Properties predicted by machine learning

Formula & Space group & Case & Functional & Result \\
\hline
monoclinic C12H6KN4O2Pt & P21/m, #11 & - & ML-r2SCAN+rVV10 & electron effective mass m* 3.7 m0 \\
orthorhombic Y2Pd2Al3 & Pmmn, #59 & - & ML-r²SCAN & formation energy -0.83 eV atom⁻¹ \\
trigonal tritungsten carbide & P3, #143 & - & ML-r²SCAN & estimated band-gap energy 0.00 eV \\
cubic NaCa4B3N6 & Im-3m, #229 & at T = 300 K & ML-r²SCAN & κ_L (isotopically pure) 4.8 W/m·K \\